| Compound | Symmetry | Functional | E_f [eV/atom] |
|---|---|---|---|
| potassium sodium manganese iodide K2NaMn3I12 | P2/m | ML-r2SCAN+U+rVV10 | -0.87 |
| hafnium pyroarsenate (HfAs2O7) | P2_1/c | ML-r2SCAN | -2.07 |